glassy 70.1CaO-18.2Nb2O5-11.7Al2O3 (mol%) | ML-r2SCAN+rVV10 (remark: a learned potential made the glass) | dens.: 3.6 g/cc
MgTa2N3 (space group P63/mcm), (10-14) surface | ML-DFT-r2SCAN | surface formation energy: 2.6 J/m²